Output of a DFT surrogate for materials that may not exist.

When Cu₃ZnGa₃ in R3m, No. 160 is calculated with ML-r²SCAN, the absorption of a small sphere in water (400 to 700 nm) is 11.2 μm²/μm³.
When Ir7Ga in Fm-3m is calculated with ML-r²SCAN, the absorption of a small sphere in water (400 to 700 nm) is 9.5 μm²/μm³.
We ran ML-r²SCAN on SrLaAg in Cmcm, No. 63 and found that its absorption of a small sphere in water (400 to 700 nm) is 34.3 μm²/μm³.
When BaSr₂CaAu in P4/mmm, No. 123 is calculated with ML-r²SCAN, the absorption of a small sphere in water (400 to 700 nm) is 51.5 μm²/μm³.
When FePd₃B in I4̄2m, No. 121 is calculated with ML-r²SCAN, the absorption of a small sphere in water (400 to 700 nm) is 15.9 μm²/μm³.
We ran ML-r²SCAN on Ca₆La₃HoCoSi₁₉ in Pnma, No. 62 and found that its absorption of a small sphere in water (400 to 700 nm) is 15.7 μm²/μm³.
We ran ML-r²SCAN on Ho₄Ir₇Ge₆ in Im3̄m, No. 229 and found that its absorption of a small sphere in water (400 to 700 nm) is 7.55 μm²/μm³.
When LaPdCuAl₂ in P4/nmm, No. 129 is calculated with ML-r²SCAN, the absorption of a small sphere in water (400 to 700 nm) is 27.3 μm²/μm³.
We ran ML-r²SCAN on Hf₅Ru₄Ti in P4/mmm, No. 123 and found that its absorption of a small sphere in water (400 to 700 nm) is 12.2 μm²/μm³.
We ran ML-r²SCAN on Ba3Pd4Al7 in C2/m and found that its absorption of a small sphere in water (400 to 700 nm) is 22.8 μm²/μm³.
We ran ML-r²SCAN on YPd₂P₂ in P4/nmm, No. 129 and found that its absorption of a small sphere in water (400 to 700 nm) is 16.9 μm²/μm³.
When ScPt₂Si₂ in P4/nmm, No. 129 is calculated with ML-r²SCAN, the absorption of a small sphere in water (400 to 700 nm) is 14.6 μm²/μm³.
We ran ML-r²SCAN on Cr₂In₅Ru₃O₁₅ in Amm2, No. 38 and found that its absorption of a small sphere in water (400 to 700 nm) is 6.77 μm²/μm³.
We ran ML-r²SCAN on La4MgPd in P4/mmm and found that its absorption of a small sphere in water (400 to 700 nm) is 20.7 μm²/μm³.
We ran ML-r²SCAN+rVV10 on NbNi₂TeSe in Pnma, No. 62 and found that its absorption of a small sphere in water (400 to 700 nm) is 13.2 μm²/μm³.
When SrLa₃Ag₂As₈Rh₆ in Cmmm, No. 65 is calculated with ML-r²SCAN, the absorption of a small sphere in water (400 to 700 nm) is 16.5 μm²/μm³.
When CaEu2Ga in P4/mmm is calculated with ML-r²SCAN+rVV10, the absorption of a small sphere in water (400 to 700 nm) is 36.4 μm²/μm³.
We ran ML-r²SCAN on CdTe5Pd7PtAu4 in P-1 and found that its absorption of a small sphere in water (400 to 700 nm) is 18.4 μm²/μm³.
We ran ML-r²SCAN on Sc₁₄Bi₂SeS₁₂ in Pbam, No. 55 and found that its absorption of a small sphere in water (400 to 700 nm) is 23.6 μm²/μm³.
When ZrCuMg₂ in F4̄3m, No. 216 is calculated with ML-r²SCAN, the absorption of a small sphere in water (400 to 700 nm) is 16.5 μm²/μm³.
When Mg₂Mn₃NbSi₆ in P2, No. 3 is calculated with ML-r²SCAN, the absorption of a small sphere in water (400 to 700 nm) is 10.6 μm²/μm³.
When ZrTl2 in P4/mmm is calculated with ML-r²SCAN, the absorption of a small sphere in water (400 to 700 nm) is 13.6 μm²/μm³.
When CaY2ScAl3Ni2 in P2 is calculated with ML-r²SCAN, the absorption of a small sphere in water (400 to 700 nm) is 17.1 μm²/μm³.
We ran ML-r²SCAN on Sc₇Al₃Si₄₃ in Pbam, No. 55 and found that its absorption of a small sphere in water (400 to 700 nm) is 9.2 μm²/μm³.